# Properties predicted by machine learning for possibly hypothetical materials

## CaLa₂O₆Pt (P2₁/c), Pt-on-Ca antisite defect (Pt_{Ca})
ML-DFT-HSE06 results
remark: further charges may be stable
transition level above valence band (+1/0): 1.84 eV